Q: What does ML-r²SCAN+U give for Mn11Ga(PO4)12 (Pm)?
A: The valence-band separation Ev1 − Ev2 within the VBM spin channel is 0.067 eV.